# Approximate values from a learned model

ML-r²SCAN+rVV10 with HSE06 band edges run on Ti3InN(111)/Bi2Se3O10(100) interface (remark: this method failed a lab check) finished: Schottky barrier to the conduction band = 1.48 eV
ML-r2SCAN meta-GGA run on NiLa2TiO6 (Pc) finished: shear modulus = 77 GPa
ML-r²SCAN+rVV10 run on KSr4Tl3Sb2I2Cl4 (Cm) finished: m_h* = 0.40 m_e
ML-r2SCAN meta-GGA run on Ba3Al8InSi6Au2 (P-4m2) finished: estimated band gap E_g = 0.00 eV
ML-r2SCAN meta-GGA run on Te5Os (Cmmm) finished: E_form = 0.08 eV atom⁻¹
ML-HSE06 hybrid DFT run on Li5Sc3P6Ir2S4O37 (P21) finished: high-frequency dielectric constant = 2.76
ML-r²SCAN+rVV10 run on amorphous Mg-N-H (22 at.% N and 18 at.% H, balance Mg, 2.402 g/cc) (remark: a learned potential made the glass) finished: E = 95 GPa
ML-r²SCAN+rVV10 run on amorphous SiB6.889N3.222 (2.279 g/cc) (remark: a learned potential made the glass) finished: formation energy per atom = -0.37 eV atom⁻¹